Rough figures, taken from calculations and perturbed at random

monoclinic HfO2, nearest-neighbor pair of interstitial F and a S_O substitution by approximate HSE06 (remark: S_O–F_i can rearrange into a lower defect; the host may rearrange around F_i(0); F_i can rearrange into a lower defect) → complex binding energy for total charge +2 2.7 eV